# Learned estimates of DFT results for materials that may not exist (not simulated directly)

AgMgGaTe3 in C2221, no. 20, temperature: 300 / ML-r2SCAN+rVV10 / κ_L (avg., isotopically pure, 300 K, r2SCAN-BTE) 1.80 W/m·K
PbSi3S4 in R3m, no. 160 / ML-r2SCAN+rVV10 / κ_L (avg., isotopically pure, 300 K, r2SCAN-BTE) 2.38 W/m·K
Fe2Si4H12SeS3 in P63, no. 173, T = 300 K / ML-r²SCAN / monoisotopic lattice thermal conductivity 2.02 W/m·K
C6H14S2Te in P-4n2, no. 118, temperature: 300 / ML-r2SCAN+rVV10 / κ_L (avg., isotopically pure, 300 K, r2SCAN-BTE) 1.17 W/m·K
MnFeV2O6 in P1, no. 1, T = 300 K / ML-r2SCAN+U / monoisotopic lattice thermal conductivity 7.2 W/m·K
Sr2CoInO5 in Imma, no. 74, T = 300 K / ML-r2SCAN+U / monoisotopic lattice thermal conductivity 2.23 W/m·K
MgZn2Ge3Te3O18 in P-31c / ML-r²SCAN / κ_L (avg., isotopically pure, 300 K, r2SCAN-BTE) 6.9 W/m·K
copper gallium sulfide in I-42d, no. 122 / ML-r²SCAN / κ_L (avg., isotopically pure, 300 K, r2SCAN-BTE) 11.4 W/m·K
Sr3Fe2O5Te in P4/mmm, no. 123, T = 300 K / ML-r²SCAN / monoisotopic lattice thermal conductivity 3.4 W/m·K
LuLaV2O8 in I-4m2, no. 119 / ML-r²SCAN / κ_L (avg., isotopically pure, 300 K, r2SCAN-BTE) 4.4 W/m·K
Zn2Be7S8 in P-4m2, no. 115, temperature: 300 / ML-r²SCAN / κ_L (avg., isotopically pure, 300 K, r2SCAN-BTE) 28.8 W/m·K
ThSnAsSeI in Pmmn, no. 59, temperature: 300 / ML-r2SCAN+rVV10 / κ_L (avg., isotopically pure, 300 K, r2SCAN-BTE) 1.91 W/m·K
Ba3Ga2O6 in I4/mmm, no. 139, temperature: 300 / ML-r²SCAN / κ_L (avg., isotopically pure, 300 K, r2SCAN-BTE) 4.1 W/m·K
BaHfTl2Se6 in Pnn2, no. 34, T = 300 K / ML-r2SCAN+rVV10 / monoisotopic lattice thermal conductivity 0.43 W/m·K
Cs3AlS3 in P21/c, at 300 K / ML-r2SCAN+rVV10 / monoisotopic lattice thermal conductivity 0.38 W/m·K
Al2SiSe in Pmna, no. 53 / ML-r2SCAN+rVV10 / κ_L (avg., isotopically pure, 300 K, r2SCAN-BTE) 16.0 W/m·K